Learned estimates of DFT results for possibly hypothetical materials (not calculations).

formula; symmetry; case; theory; remark; result
SrAsO3H; P21/c; -; ML-r²SCAN; -; high-frequency dielectric constant 3.09
amorphous GeO2-TiO2 (molar ratio 66:34); -; -; ML-r²SCAN; a learned potential made the glass; estimated gap with tail states 3.39 eV
ScY3O6; Ia-3; Sc migration by the interstitial mechanism, charge: 3, path: the easiest; ML-HSE06 on a learned potential's paths; -; migration energy 1.53 eV
Na8Sb2Po; Immm; -; ML-r²SCAN; -; effective mass of electrons 0.131 m0